# A fitted model's guesses (not simulated directly)

compound & symmetry & method & formation enthalpy [eV/atom] \\
\hline
Sr2B2O5 & C2 & ML-DFT-r2SCAN & -3.00 \\
tetragonal Li₃CuI₄ & I4̄2m, No. 121 & ML-r²SCAN+rVV10 & -1.04 \\
tetragonal V₃In₂Cu₂ & I4/mmm, No. 139 & ML-DFT-r2SCAN & -0.01 \\
triclinic C₁₁H₁₀Cl₂O₆ & P1̄, No. 2 & ML-r²SCAN+rVV10 & -0.44 \\
SbBO3 & P21/c & ML-r²SCAN+rVV10 & -2.00 \\
InSn3Sb & Imm2 & ML-r²SCAN+rVV10 & 0.00 \\
Hf2RhZn & P4/mmm & ML-DFT-r2SCAN & -0.53 \\
orthorhombic SrBiO₂Cl & Cmcm, No. 63 & ML-r²SCAN+rVV10 & -2.32 \\